Approximate values from a learned model for possibly hypothetical materials (not first-principles results):

With ML-HSE06 hybrid DFT, we obtain for a (100) slab of Al₃Ba₂GeO₈ (space group P2₁) (from the bulk band edges) an E_vac − E_VBM of 4.80 eV.
With ML-HSE06 hybrid DFT, we obtain for the (10-1) surface of B12H10Eu2O16 (space group P21/m) (from the bulk band edges) an E_vac − E_VBM of 8.18 eV.
With ML-HSE06 hybrid DFT, we obtain for a (100) slab of BiF₆Y (space group Fm3̄m) (from the bulk band edges) an E_vac − E_VBM of 9.38 eV.
Calculations on a (100) slab of BrIK₄O (space group I4mm) (from the bulk band edges) with ML-r2SCAN meta-GGA yield an E_vac − E_VBM of 2.87 eV.
With ML-HSE06 hybrid DFT, we obtain for the (010) surface of SnTe (space group P212121) (from the bulk band edges) an E_vac − E_VBM of 4.66 eV.
Calculations on the (20-1) surface of K2WO4 (space group C2/m) (from the bulk band edges) with ML-HSE06 hybrid DFT yield an E_vac − E_VBM of 6.21 eV.
Calculations on the (0001) surface of NaPrTe2 (space group R-3m) (from the bulk band edges) with ML-r2SCAN+rVV10 (remark: 4f levels left out) yield an E_vac − E_VBM of 3.62 eV.
With ML-HSE06 hybrid DFT, we obtain for a (0001) slab of F₆H₈N₂Sn (space group P3̄m1) (from the bulk band edges) an E_vac − E_VBM of 10.17 eV.
Calculations on a (512̄) slab of AsSeTe (space group C2/m) (from the bulk band edges) with ML-r2SCAN+rVV10 yield an E_vac − E_VBM of 4.76 eV.
With ML-r2SCAN meta-GGA, we obtain for a (101̄1) slab of AlLa₃O₆ (space group R3̄) (from the bulk band edges) an E_vac − E_VBM of 4.69 eV.
Calculations on a (010) slab of Be₂O₃Zn (space group Fdd2) (from the bulk band edges) with ML-r2SCAN meta-GGA yield an E_vac − E_VBM of 6.76 eV.
With ML-r2SCAN+U, we obtain for the (01-1) surface of KFe2Mo3O12 (space group P-1) (from the bulk band edges) an E_vac − E_VBM of 5.58 eV.
Calculations on the (10-11) surface of Lu2Cr2SO12 (space group P3) (from the bulk band edges) with ML-HSE06 hybrid DFT yield an E_vac − E_VBM of 9.22 eV.
Calculations on a (103) slab of Br₆CoNaRb₂ (space group P1̄) (from the bulk band edges) with ML-r2SCAN+U yield an E_vac − E_VBM of 6.74 eV.
Calculations on a (010) slab of orthorhombic perovskite O₃ScY (from the bulk band edges) with ML-HSE06 hybrid DFT yield an E_vac − E_VBM of 5.56 eV.
Calculations on a (0001) slab of CN₂O₂Sn₂ (space group P3̄m1) (from the bulk band edges) with ML-HSE06 hybrid DFT yield an E_vac − E_VBM of 5.34 eV.